| Compound | Space group | Case | Theory | Remark | Transition level above valence band (+1/0) [eV] |
|---|---|---|---|---|---|
| CdSnP2 | I-42d, No. 122 | Cd-on-P antisite (CdP) | ML-DD-RSH-CAM | further charges may be stable | 1.00 |
| CaPdP2O7 | Imma, No. 74 | Br substitutional on O (BrO) | ML-HSE06 | further charges may be stable | 1.15 |
| Ca8Al4Ni2Bi4O9 | P-3m1 | F on O's site | ML-DD-RSH-CAM | further charges may be stable | 0.92 |
| BaZnSe2 | I-42d, No. 122 | Pb substitutional on Ba (PbBa) | ML-r2SCAN with HSE06 band edges | further charges may be stable | 0.22 |
| HgCdO2 | R-3m, No. 166 | H interstitial (H_{i}) | ML-r2SCAN with HSE06 band edges | further charges may be stable | 1.81 |
| AgPtF4 | I4/mcm, No. 140 | vacancy on the Pt sublattice (VPt) | ML-HSE06 | further charges may be stable | 0.01 |
| Mo2SeS3 | P3m1 | interstitial H | ML-r2SCAN+rVV10 with HSE06 band edges | further charges may be stable | 1.01 |
| La2O2(O2) | C2/m, No. 12 | Cl substitutional on O (ClO) | ML-r2SCAN with HSE06 band edges | further charges may be stable | 1.98 |
| MgZn3O4 | Pmn2_1, No. 31 | Fe substitutional on Zn (FeZn) | ML-HSE06 | further charges may be stable | 2.35 |
| Ni2SiO4 | Pnma, No. 62 | N substitutional on O (NO) | ML-HSE06 | further charges may be stable | 0.42 |
| Zn8TeSe7 | F-43m, No. 216 | Er substitutional on Zn (ErZn) | ML-HSE06 | further charges may be stable; 4f levels left out | 2.12 |
| LuSbSe4 | C2/c | Cr on Lu's site | ML-DD-RSH-CAM | further charges may be stable | 0.01 |